Rh, Nb in dilute solid solution by ML-r2SCAN meta-GGA -> solution energy E_sol (elemental solute reference) -2.01 eV
ZnCdSe (56.25% Zn)/Al0.1875Ga0.8125As0.625Sb0.375, (001) orientation, at the in-plane lattice constant of InP by ML-HSE06+SOC (remark: this method failed a lab check) -> valence band offset ΔE_v (positive if lower in Al0.1875Ga0.8125As0.625Sb0.375) -1.16 eV
Fe2PtIr intermetallic [No. 146] by ML-r2SCAN meta-GGA -> Drude plasma frequency 3.26 eV
zinc scandium yttrium telluride ZnScYTe4 [No. 74] by ML-r2SCAN meta-GGA -> shear modulus 21.6 GPa
silver indium phosphide Ag3InP2 [No. 137] by ML-HSE06 hybrid DFT -> predicted band gap 0.05 eV
amorphous La45Hf40Si15 oxide by ML-r2SCAN+rVV10 (remark: a learned potential made the glass) -> formation energy per atom (E_form) -3.67 eV/atom
CoRuAlSi [P21], (100) surface by ML-r2SCAN meta-GGA -> workfunction 4.66 eV
Pd8Ni6Cu6Zr9Lu3 [No. 2] by ML-r2SCAN meta-GGA -> predicted band gap 0.00 eV
NbCu2 intermetallic [No. 191], (10-11) surface plane by ML-RPBE -> RPBE adsorption energy of C 1.96 eV
Pm-3m ErMg(100) on P3121 GaAsO4(0001) by ML-r2SCAN+rVV10 (remark: this method failed a lab check) -> work of separation per unit area 5.07 J m⁻²
Nb0.52Sc0.48Ox glass by ML-r2SCAN+rVV10 (remark: a learned potential made the glass) -> Young's modulus (Y) 103 GPa
silicon lanthanum oxynitride glass (Si0.96La0.04O1.54N0.293) by ML-r2SCAN meta-GGA (remark: a learned potential made the glass) -> predicted bandgap with tail states 3.69 eV